Estimated by a model fitted to DFT

Calculations on a nearest-neighbor pair of lanthanum in place of one indium atom and iron at an indium site in In0.5Ga0.5As, with In and Ga in alternate (001) planes (the real alloy is mostly random) with ML-estimated HSE06 (remark: shallow levels aren't counted) yield a (0/-1) level measured from the valence band maximum of 0.4 eV.
Calculations on the 1NN complex of Sn at a site normally held by Ge with one O atom in place of a host Ge atom in zinc-blende SiGe in F-43m (an ordered alloy) with ML-estimated HSE06 (remark: shallow levels aren't counted) yield a transition level above valence band (+1/0) of 0.3 eV.
With surrogate HSE06, we obtain for the nearest-neighbour pair of a single Sb atom replacing C and the Mg-on-C substitution in cubic diamond (C) (remark: shallow levels aren't counted) a transition level above valence band (+1/0) of 3.18 eV.
With ML-predicted HSE06, we obtain for W substituting for Ga and interstitial Li on neighbouring sites in hexagonal GaN (remark: shallow levels aren't counted) a +1/0 level relative to the VBM of 2.96 eV.
Calculations on a complex of Au at a Si site and Ga in place of one Si atom in 4H-SiC with ML-predicted HSE06 (remark: shallow levels aren't counted) yield a ε(0/-1) above the valence band maximum of 0.57 eV.
Calculations on a nearest-neighbor pair of Sc in place of one Sn atom and K replacing a Sn atom in alpha-SnO with ML-estimated HSE06 (remark: shallow levels aren't counted) yield a ε(0/-2) above the valence band maximum of 0.57 eV.
Calculations on Li substituting for In directly beside substitutional Ga on the In site in cubic In2O3 with surrogate HSE06 (remark: shallow levels aren't counted) yield a 0/-1 ionization level above the VBM of 1.08 eV.
Calculations on interstitial Mn next to interstitial Mn in diamond cubic Si in Fd-3m with surrogate HSE06 (remark: shallow levels aren't counted) yield a +2/+1 thermodynamic level (from VBM) of 0.69 eV.
Calculations on interstitial Cu next to interstitial Cu in β-Ga2O3 with ML-predicted HSE06 (remark: shallow levels aren't counted) yield a ε(+3/+2) above the valence band maximum of 1.54 eV.
Calculations on a H_i interstitial beside interstitial Cu in α-Al2O3 in R-3c with estimated HSE06 (remark: shallow levels aren't counted) yield a transition level for +4/+3 relative to the VBM of 0.38 eV.
Calculations on a complex of a S_Ge substitution and an O atom at an interstitial site in diamond-cubic Ge in Fd-3m with estimated HSE06 (remark: shallow levels aren't counted) yield a +2/+1 level relative to the VBM of 0.28 eV.
Calculations on a complex of substitutional F on the O sublattice and Mo replacing a Zr atom in monoclinic ZrO2 with surrogate HSE06 (remark: shallow levels aren't counted) yield a ε(0/-1) referenced to the valence band edge of 5.1 eV.
Calculations on the N_i-Na_i complex in β-Si3N4 with ML-estimated HSE06 (remark: shallow levels aren't counted) yield a thermodynamic charge transition level (0/-2) from the valence band of 3.43 eV.
With surrogate HSE06, we obtain for W on the B sublattice paired with an interstitial Cl atom at nearest-neighbour distance in cubic BN (remark: shallow levels aren't counted) a +4/+3 charge-state transition energy above the VBM of 0.82 eV.
Calculations on Fe on Sc's site next to O on Sc's site in cubic Sc2O3 with estimated HSE06 (remark: shallow levels aren't counted) yield a E(-4/-6) − E_VBM of 5.54 eV.
With ML-estimated HSE06, we obtain for As in place of one O atom paired with Y on the Si site in HfSiO4 in I41/amd (remark: shallow levels aren't counted) a -1/-2 thermodynamic level (from VBM) of 3.95 eV.
With ML-predicted HSE06, we obtain for the B_Hf-V_O complex in HfZrO4 in Pc (an ordered alloy) (remark: shallow levels aren't counted) a location of ε(+1/-1) above the valence band edge of 4.33 eV.
With ML-HSE06, we obtain for Ga on Si's site next to interstitial Cr in α-quartz SiO2 (remark: shallow levels aren't counted) a 0/-1 thermodynamic level (from VBM) of 5.91 eV.
With ML-predicted HSE06, we obtain for Re replacing a Ca atom beside Ge substituting for Ca in fluorite CaF2 (remark: shallow levels aren't counted) a +3/+1 level relative to the VBM of 4.28 eV.
Calculations on the nearest-neighbour configuration of Mo substituting for La and a single La vacancy in hexagonal La2O3 with ML-estimated HSE06 (remark: shallow levels aren't counted) yield a ε(-5/-6) referenced to the valence band edge of 5.29 eV.
With ML-HSE06, we obtain for the Ca_Hf-Cr_i pair in monoclinic HfO2 (remark: shallow levels aren't counted) a position of the +2/+1 level above the VBM of 1.63 eV.
Calculations on substitutional In on the Mo site directly beside Na on the Mo sublattice in bulk 2H-MoS2 with ML-estimated HSE06 (remark: shallow levels aren't counted) yield a -2/-3 charge-state transition energy above the VBM of 0.79 eV.
With surrogate HSE06, we obtain for hafnium replacing a zinc atom next to tin replacing a zinc atom in wurtzite ZnO in P63mc (remark: shallow levels aren't counted) a ε(+4/+3) above the valence band maximum of 1.57 eV.
Calculations on N replacing an O atom paired with Zn at a Ge site in quartz-type GeO2 with ML-estimated HSE06 (remark: shallow levels aren't counted) yield a transition level above valence band (+3/+2) of 0.72 eV.
With ML-estimated HSE06, we obtain for Cl substituting for P as a nearest neighbour of Ti on the Ga sublattice in zinc-blende GaP in F-43m (remark: shallow levels aren't counted) a +2/+1 ionization level above the VBM of 0.84 eV.
Calculations on the Fe_Al substitutional defect directly beside one As atom in place of a host N atom in wurtzite AlN in P63mc with ML-predicted HSE06 (remark: shallow levels aren't counted) yield a ε(+3/+2) referenced to the valence band edge of 0.41 eV.
With estimated HSE06, we obtain for Mg in place of one W atom paired with interstitial Fe in 2H-WS2 (remark: shallow levels aren't counted) a (0/-1) level measured from the valence band maximum of 0.29 eV.
With ML-HSE06, we obtain for the first-neighbour pair formed by Cu substituting for Ga and the F_As substitutional defect in zinc-blende GaAs (remark: shallow levels aren't counted) a position of the 0/-2 level above the VBM of 1.32 eV.
With ML-HSE06, we obtain for the nearest-neighbour pair of the N_i defect and substitutional F on the P site in zinc-blende InP (remark: shallow levels aren't counted) a +1/0 thermodynamic level (from VBM) of 1.32 eV.
With ML-estimated HSE06, we obtain for a nearest-neighbor pair of a missing O atom and substitutional Sr on the Be sublattice in wurtzite BeO (remark: shallow levels aren't counted) a ε(-2/-4) above the valence band maximum of 9.1 eV.